Wherever a method is named below, the value is a machine-learned estimate of what it would give, not a calculation or measurement. Some random noise has been added.

The estimated HSE06 hybrid DFT data give the binding energy of the complex for neutral pair from neutral constituents (energy cost of separating the pair) for a Br–Sr defect pair (Br_Si–Sr_Si) in zinc blende SiGe (atomically ordered alloy) as 2.05 eV.
Question: For C at an interstitial site trapped by a dopant-vacancy complex of composition Al4V in diamond-cubic Ge (Fd-3m) (remark: all defects neutral), what is the stepwise interstitial binding energy in estimated HSE06 hybrid DFT? Answer: about 6.0 eV.
Q: What is the estimated HSE06 hybrid DFT trapping energy (energy released when the neutral cluster binds one more neutral interstitial) for Ag at an interstitial site added to a cluster of four Sn substituted next to a vacancy in elemental silicon? A: 1.7 eV.
With exchange and correlation described by estimated HSE06 hybrid DFT, the total binding energy for a vacancy whose nearest neighbours include one S and two Zn in Ge (remark: all defects neutral) is about 4.1 eV.
